compound; functional; remark; unrelaxed work of separation [J/m²]
Mg3Nb on a-HfSiO4; ML-DFT (r2SCAN); a learned potential made the glass; 1.34
PdTl on a-SiO2; ML-DFT (r2SCAN); a learned potential made the glass; 0.04